Crystal & Space group & Case & Theory & Remark & (+1/0) thermodynamic transition level below the conduction band edge [eV] \\
\hline
Cu$_{3}$VS$_{4}$ & P-43m, cubic & Cl at the S position ($\mathrm{Cl_{S}}$) & ML-hybrid DFT (HSE06) & further charges may be stable & 1.4 \\